A fitted model's guesses for real and hypothetical materials

At the ML-r²SCAN+rVV10 level, hexagonal LiO (10-12) with a cubic TiC (100) overlayer (remark: this method failed a lab check) shows a work of interfacial separation of 2.78 J m-2.
According to ML-r²SCAN+rVV10, cubic C (111) with a hexagonal MoTe2 (0001) overlayer (remark: this method failed a lab check) has a work of interfacial separation of 1.25 J m-2.
At the ML-r²SCAN+rVV10 level, cubic CoSi2 (110) with a tetragonal AlGaAs2 (100) [zincblende (110)] overlayer, fit 2 (remark: this method failed a lab check) shows a work of interfacial separation of 2.24 J m-2.
According to ML-r²SCAN+rVV10, P63/mmc Mg(10-11) on Fm-3m BSi2(111) (remark: this method failed a lab check) has a work of interfacial separation of 1.97 J m-2.